Ca₂Zr₂TiPd [P-62m, no. 189] by ML-r²SCAN → volume-specific absorption cross-section σ_abs/V of a small sphere in H₂O (400–700 nm) 20.9 μm²/μm³